Machine-learning estimates, not calculations

## ZnO (zinc monoxide), Ga$_{Zn}$–La$_{Zn}$
surrogate HSE results
binding energy (positive if they attract) (Ga_Zn(+1) + La_Zn(+1) → Ga_Zn–La_Zn(+2)): -0.39 eV

## GaAs (gallium monoarsenide), Cu$_{Ga}$–Ni$_{i}$
ML-estimated HSE results
binding energy (positive if they attract) (Cu_Ga(-1) + Ni_i(+1) → Cu_Ga–Ni_i(0)): 1.19 eV

## θ-aluminium oxide (C2/m), Ca$_{Al}$–Cl$_{O}$
ML-estimated HSE results
binding energy (positive if they attract) (Ca_Al(-1) + Cl_O(+1) → Ca_Al–Cl_O(0)): 0.95 eV

## 4H-carborundum, Ta$_{Si}$–Cr$_{i}$
ML-HSE results
binding energy (positive if they attract) (Ta_Si(+1) + Cr_i(+1) → Ta_Si–Cr_i(+2)): 0.15 eV

## baddeleyite (zirconium oxide), N$_{O}$–Se$_{O}$
estimated HSE results
binding energy (positive if they attract) (N_O(+3) + Se_O(+2) → N_O–Se_O(+5)): 0.89 eV

## Si (elemental silicon), Al$_{Si}$–Bi$_{Si}$
ML-HSE results
binding energy (positive if they attract) (Fermi level at the conduction band's bottom): 0.64 eV

## InGaZnO$_4$ (indium gallium zinc oxide) (P2/m), Be$_{Ga}$–Si$_{In}$, ordered alloy
estimated HSE results
binding energy (positive if they attract) (Be_Ga(+1) + Si_In(+1) → Be_Ga–Si_In(+2)): 0.15 eV

## monoclinic HfO2 (P21/c), Ba on Hf's site next to Se on O's site
ML-predicted HSE results
binding energy (positive if they attract) (Ba_Hf(0) + Se_O(+2) → Ba_Hf–Se_O(+2)): 3.12 eV

## rutile GeO2 (P42/mnm), Mn on Ge's site next to Zr on Ge's site
ML-estimated HSE results
binding energy (positive if they attract) (Mn_Ge(0) + Zr_Ge(0) → Mn_Ge–Zr_Ge(0)): 0.2 eV

## GaN (gallium mononitride), C$_{Ga}$–Fe$_{i}$
estimated HSE results
binding energy (positive if they attract) (C_Ga(+1) + Fe_i(+2) → C_Ga–Fe_i(+3)): 0.9 eV

## zinc-blende ZnS (F-43m), I on S's site next to Sr on Zn's site
surrogate HSE results
binding energy (positive if they attract) (Fermi level at mid-gap): 0.1 eV

## Ge (germanium), N$_{Ge}$–Ni$_{i}$
ML-estimated HSE results
binding energy (positive if they attract) (between neutral defects): 0.56 eV

## quartz (silicon(IV) oxide) (P3$_2$21), Al$_{Si}$–Cr$_{i}$
estimated HSE results
binding energy (positive if they attract) (between neutral defects): 4.93 eV

## bixbyite indium sesquioxide (Ia$\bar{3}$), F$_{O}$–S$_{O}$
ML-estimated HSE results
binding energy (positive if they attract) (Fermi level at the conduction band's bottom): 0.17 eV

## h-BN (P63/mmc), Cl on N's site next to Y on B's site
ML-estimated HSE results
binding energy (positive if they attract) (Cl_N(+1) + Y_B(0) → Cl_N–Y_B(+1)): 2.2 eV

## ceria (cerium(IV) oxide), C$_{Ce}$–Li$_{i}$
ML-estimated HSE results
binding energy (positive if they attract) (C_Ce(+2) + Li_i(+1) → C_Ce–Li_i(+3)): 0.72 eV

## beta-Ga2O3 (C2/m), Nb on Ga's site next to interstitial Li
ML-estimated HSE results
binding energy (positive if they attract) (Nb_Ga(0) + Li_i(+1) → Nb_Ga–Li_i(+1)): 0.1 eV

## rutile TiO2 (P42/mnm), Al on Ti's site next to Li on Ti's site
ML-estimated HSE results
binding energy (positive if they attract) (Al_Ti(-1) + Li_Ti(-3) → Al_Ti–Li_Ti(-4)): -0.14 eV

## cubic yttrium(III) oxide, Cu$_{Y}$–Fe$_{i}$
ML-HSE results
binding energy (positive if they attract) (Cu_Y(-2) + Fe_i(0) → Cu_Y–Fe_i(-2)): 0.8 eV

## AlN (aluminium nitride), C$_{N}$–C$_{i}$
ML-predicted HSE results
binding energy (positive if they attract) (Fermi level at the conduction band's bottom): -0.59 eV

## HfZrO$_4$ (hafnium zirconate) (Pc), Cu$_{Hf}$–P$_{O}$, ordered alloy
ML-predicted HSE results
binding energy (positive if they attract) (between neutral defects): 5.78 eV

## 2H-molybdenum(IV) sulfide (P6$_3$/mmc), N$_{S}$–Sr$_{Mo}$
surrogate HSE results
binding energy (positive if they attract) (N_S(-1) + Sr_Mo(-2) → N_S–Sr_Mo(-3)): -0.48 eV

## zinc blende boron monoarsenide, As$_{B}$–V$_{As}$
estimated HSE results
binding energy (positive if they attract) (As_B(0) + v_As(-1) → As_B–v_As(-1)): 2.92 eV